amorphous Si66Ca27B7 oxynitride with 58% N was studied in ML-r²SCAN with HSE06's shift (remark: a learned potential made the glass; this method failed a lab check), where its estimated optical band gap (Tauc) equals 4.90 eV.
Ba2CoCuSe2 (Imma) was studied in ML-r²SCAN+rVV10, where its bulk modulus B equals 50.9 GPa.
Within ML-r2SCAN, AgFe₂Sn (P4/mmm, tetragonal) is found to have a free-carrier plasma frequency of 4.56 eV.
PtPdCaGe₂ (I4̄m2, tetragonal) was studied in ML-r2SCAN, where its formation energy equals -0.76 eV per atom.
Within ML-r²SCAN on a learned potential's paths, barium vacancy hopping in Ti₂Ba₃O₇ (I4/mmm, tetragonal) (ion charge: 2, path: the easiest) is found to have a migration barrier Em of 2.46 eV.
melt-quenched amorphous Se-Si-As (19 at.% Si and 11 at.% As, balance Se) was studied in ML-HSE06 (remark: a learned potential made the glass), where its estimated Eg (without band tails) equals 2.61 eV.
Zinc vacancy hopping in Zn₂V (P6₃/m, hexagonal) (path: the easiest) was studied in ML-r²SCAN on a learned potential's paths, where its migration barrier Em equals 0.37 eV.
Bi₂Ge₂O₇ (Cm, monoclinic) was studied in ML-r²SCANh, where its estimated bandgap equals 3.60 eV.
Within ML-r²SCAN+rVV10, melt-quenched amorphous B₁₆.₃Si₁₄.₄Al₈.₂O₅₂.₆N₈.₆ (remark: a learned potential made the glass) is found to have a density (d) of 2.24 g/cm³.
YNa₂K₄SbF₁₂ (P2₁/c, monoclinic) was studied in ML-r2SCAN, where its average electron effective mass equals 2.77 m0.
the cubic TiN(100)/cubic RbCaF₃(110) interface was studied in ML-r²SCAN+rVV10 with HSE06 band edges (remark: this method failed a lab check), where its Schottky barrier to the conduction band equals 1.43 eV.
Within ML-r²SCAN+rVV10, melt-quenched amorphous Se-Ag-Zr (31 at.% Ag and 13 at.% Zr, balance Se) (remark: a learned potential made the glass) is found to have a density (d) of 6.39 g/cm³.
Mg and Hg on each other's sites in MgHg3Te4 (P-43m) (charge: 0) was studied in ML-r²SCAN+rVV10, where its defect formation energy E_form of a closely spaced antisite pair equals 0.03 eV.
Within ML-r2SCAN, InTa4Se8 (F-43m) is found to have a free-carrier plasma frequency of 1.14 eV.
a Ga₀.₆₈₇₅Al₀.₃₁₂₅Sb/In₀.₈₇₅Al₀.₁₂₅As₀.₈₇₅Sb₀.₁₂₅ heterostructure, (110) orientation, at the in-plane lattice constant of InAs was studied in ML-HSE06 with spin–orbit coupling (remark: this method failed a lab check), where its hole barrier from Al₀.₃₁₂₅Ga₀.₆₈₇₅Sb into In₀.₈₇₅Al₀.₁₂₅As₀.₈₇₅Sb₀.₁₂₅ equals 0.44 eV.
Within ML-r2SCAN, crystalline ZnBeN2 on amorphous HfO2 with 4.5 O/nm² between them (remark: a learned potential made the glass) is found to have an unrelaxed work of separation of 3.72 J/m².
Within ML-DD-RSH-CAM, O on As's site in B6As (R-3m) (remark: further charges may be stable) is found to have a transition level ε(+1/0) measured from the VBM of 0.81 eV.
Cu₃Au(111) on top of Mg₂SiO₄(100) was studied in ML-r²SCAN+rVV10 with HSE06 band edges, where its Schottky barrier to the conduction band equals 3.68 eV.
monolayer TiS3 on Pt(100) was studied in ML-r²SCAN+rVV10 with HSE06 band edges (remark: this method failed a lab check), where its Schottky barrier to the conduction band equals 0.18 eV.
Within an ML model of a dielectric-dependent hybrid with spin–orbit coupling, a β-Al₀.₂₅In₀.₅Ga₁.₂₅O₃/β-AlGaO₃ heterostructure, (001) orientation, at the in-plane lattice constant of β-Ga₂O₃ (remark: this method failed a lab check) is found to have an electron barrier from β-Al₀.₂₅In₀.₅Ga₁.₂₅O₃ into β-AlGaO₃ of 1.09 eV.
ZrLi₂AgF₇ (Cm, monoclinic) was studied in ML-r2SCAN, where its average electron effective mass equals 0.83 m0.
a KNb₀.₂₅Ta₀.₇₅O₃/YGaO₃ heterostructure, (001) orientation, at the in-plane lattice constant of NdGaO₃ was studied in an ML model of a dielectric-dependent hybrid with spin–orbit coupling (remark: this method failed a lab check), where its electron barrier from KTa₀.₇₅Nb₀.₂₅O₃ into YGaO₃ equals 2.44 eV.
Within ML-r²SCAN+rVV10, cubic Li(110) on top of trigonal Te(101̄0) (remark: this method failed a lab check) is found to have an interfacial work of separation of 1.98 J/m².
monolayer phosphorene on Ir(100) was studied in ML-r²SCAN+rVV10 with HSE06 band edges (remark: this method failed a lab check), where its Schottky barrier to the conduction band equals 0.28 eV.
ZrGdO₃ (Pnma, orthorhombic) was studied in ML-r²SCAN+U (remark: without LO-TO splitting), where its highest Γ-point phonon frequency equals 633 cm^-1.
Within ML-HSE06, the Ti₄Hg₃SrO₁₂(213̄2) surface (P6₃/mcm, hexagonal) (from the bulk band edges) is found to have an ionization potential (IP) of 7.11 eV.
the Fe₃Ba(061) surface (Cmcm, orthorhombic) was studied in ML-r2SCAN, where its surface formation energy equals 0.63 J/m².
Within ML-r2SCAN, the CuLaTi₄Ge₅(110) surface (I222, orthorhombic) is found to have a surface formation energy of 1.27 J/m².
the Ni₁₂CuHfGe₂B₅(110) surface (F4̄3m, cubic) was studied in ML-r2SCAN, where its WF equals 4.73 eV.
the gadolinium oxyhydride(001) surface (Pnma, orthorhombic) (from the bulk band edges) was studied in ML-r2SCAN, where its ionization potential (IP) equals 5.51 eV.
Within ML-r²SCAN with HSE06 band edges, magnesium replacing aluminum in dicalcium aluminate (Fmmm, orthorhombic) (defect formation energy minimized over growth conditions) (remark: further charges may be stable) is found to have a midgap formation energy of -0.57 eV.
Sc₅B₄ (C2/m, monoclinic) was studied in ML-r2SCAN, where its G-modulus equals 68 GPa.